monoclinic KLi2NbSi4O12 (C2) by ML-r2SCAN and HSE06 → static dielectric constant ε0 7.9
trigonal Ba9TeSe6S2 (P-3m1) by ML-r2SCAN and r2SCAN+rVV10 → static dielectric constant ε0 12.1
orthorhombic BaGaSiH (C222) by ML-r²SCAN → static dielectric constant ε0 20.8
monoclinic ordered Mg0.5Hg0.5SiO3 (C2/c) by ML-r²SCAN → static dielectric constant ε0 8.6
triclinic Rb6Ag2Ge8TePt (P-1) by ML-r²SCAN → static dielectric constant ε0 11.6
tetragonal AgGa2AsS2 (I-4m2) by ML-r2SCAN and r2SCAN+rVV10 → static dielectric constant ε0 10.7
Hf3N4 (C2/m) by ML-r²SCAN → static dielectric constant ε0 41.5
monoclinic GeSc3S4 (Cc) by ML-r2SCAN and r2SCAN+rVV10 → static dielectric constant ε0 23.0
orthorhombic Sr8Ho2Bi2Ru2O13 (P2_12_12_1) by ML-r2SCAN and HSE06 → static dielectric constant ε0 16.5
monoclinic Rb6In12Bi2Ru2O29 (P2_1) by ML-r2SCANh → static dielectric constant ε0 13.2
monoclinic Y2MgBe2Si2O10 (P2_1/c) by ML-r²SCAN → static dielectric constant ε0 10.1
orthorhombic In2TiMoO8 (P222_1) by ML-r²SCAN → static dielectric constant ε0 42.2